formula	space group	theory	second-order elastic constant C66 [GPa]
Si12H11CuBrN3O	P-1	ML-r2SCAN+rVV10	12
Rh5PdZn6	Cmmm	ML-r²SCAN	53